Rb11La8Nb12O47(OH) (P1) by ML-HSE06 → heat of formation -2.84 eV/atom
Mg$_2$RaO$_3$ (I4$_1$/amd, #141) by ML-HSE06 → predicted band gap 4.35 eV
Mo$_2$Tl$_2$Te$_3$ (P$\bar{1}$, #2), neutral Te vacancy, μ_Te at the Te-rich limit by ML-r²SCAN → ΔE$_f$ 2.33 eV
AgNb$_{0.75}$Sb$_{0.25}$O$_3$/PbZr$_{0.25}$Ge$_{0.75}$O$_3$ interface grown on Sr$_{0.5}$Pb$_{0.5}$SnO$_3$(001) by an ML model of a dielectric-dependent hybrid + SOC (remark: this method failed a lab check) → conduction band step from AgNb$_{0.75}$Sb$_{0.25}$O$_3$ to PbZr$_{0.25}$Ge$_{0.75}$O$_3$ 0.76 eV
amorphous Sr0.8B0.2O1.1 on monolayer WS2 by ML-r²SCAN with hybrid band edges (remark: a learned potential made the glass; this method failed a lab check) → conduction band step from WS$_2$ to Sr$_{0.8}$B$_{0.2}$O$_{1.1}$ 3.06 eV
amorphous (Nb$_2$O$_5$)$_{0.73}$(Bi$_2$O$_3$)$_{0.27}$ by ML-r²SCAN+rVV10 (remark: a learned potential made the glass) → mass density ρ$_m$ 5.46 g/cm3
cubic TlBr(110)/orthorhombic TiP$_2$S$_6$(100) by ML-r²SCAN+rVV10 (remark: this method failed a lab check) → interface separation energy 0.22 J/m^2
Pt$_3$Sn(111)/MgWO$_4$($\bar{1}$11) by ML-r²SCAN+rVV10 (remark: this method failed a lab check) → work of interfacial separation per unit area 0.71 J/m^2
Ba2GeTiO6 (R3m), (11-20) surface, from the bulk band edges by ML-HSE06 → ionization potential (IP) 7.06 eV
Pb$_5$Sn$_{15}$S$_{16}$N$_4$ (I4/m, #87) by ML-r²SCAN → bulk modulus B$_0$ 33.8 GPa
amorphous Hf64Al17Sr15Ni4 oxide by ML-r²SCAN+rVV10 (remark: a learned potential made the glass) → mass density ρ$_m$ 7.66 g/cm3
Zn$_3$NiLa$_4$ (Pmm2, #25) by ML-PBEsol → modulus of rigidity 11.7 GPa